All results below come from a machine-learned surrogate that estimates what the named method would give; none is a calculation or measurement. Some random noise has been added.

Here the incremental interstitial binding energy for an interstitial Zr atom bound to a monovacancy with three Al substituted in its first shell in Ge (Fd-3m) (remark: all defects neutral) is given by ML-HSE06 as 2.0 eV.
ML-HSE06 predicts the interstitial binding energy (relative to the existing neutral cluster and a distant neutral interstitial, positive if bound) for a dopant-vacancy complex of composition Sb4V in silicon after capturing a single Pt interstitial to be 1.60 eV.
The ML-HSE06 number for the binding energy of a substitutional Ba atom in the first coordination shell of B on the Ge sublattice in Ge (remark: all defects neutral) is about 0.64 eV.
ML-HSE06 predicts the binding energy of the added interstitial for the defect in germanium made by adding a single Al interstitial to the Mg4V cluster (remark: all defects neutral) to be 3.7 eV.
ML-HSE06 puts the pair binding strength (energy by which the neutral pair lies below its separate neutral constituents) for the 1NN complex of a monovacancy with substitutional Au on the Ge site in germanium at 0.9 eV.
